Output of a DFT surrogate for materials that may not exist.

ML-r2SCAN+D4, from the Fermi surface run on Sm2PH2 (space group #164) finished: mean intraband plasma frequency = 3.4 eV
ML-DFT (r2SCAN) run on Pd2RhIn (space group #225) finished: Drude plasma energy ħΩ_p = 4.6 eV
ML-DFT (r2SCAN) run on YCu4P2 (space group #136) finished: Drude plasma energy ħΩ_p = 3.8 eV
ML-DFT (r2SCAN) run on Mg4Zn3Ga3Ni2 (space group #1) finished: Drude plasma energy ħΩ_p = 4.5 eV